README: all listed values are machine-learned estimates of what the stated method would give and should not be cited as calculations or measurements. Some random noise has been added.

The estimated r²SCAN+rVV10 prediction for the work of separation (relaxed separated slabs minus the joined interface, per unit area, with the impurity on its preferred side) of Pt(111) in contact with PdCoO2(01-12) across an interface containing sulfur at 6.8 atoms per nm² (remark: this method has passed no lab check, and failed one on pairs that react) is about 0.9 J m-2.
The association energy (neutral defects, energy released on pairing) that estimated hybrid DFT (HSE06) assigns to a pair made of a substitutional Mo atom and a B interstitial (Mo_Si–Bᵢ) in diamond cubic Si is about 2.8 eV.
This section concerns TiN(001) on Si2N2O(110) with 9.5 atoms of carbon per square nanometre trapped beneath the film (remark: not checked against measurements), whose relaxed work of separation in estimated DFT (r2SCAN) is about 0.9 J m-2.
For the pair binding energy for neutral pair from neutral constituents (positive = bound) of a complex of an interstitial scandium atom and an interstitial tantalum atom in Si, estimated hybrid DFT (HSE06) yields about 0.85 eV.
[estimated hybrid DFT (HSE06)] The binding energy of the complex (isolated defects minus complex) for neutral defects for the In–B complex (In_Ge–Bᵢ) in zinc-blende SiGe (long-range-ordered alloy) is 1.76 eV.
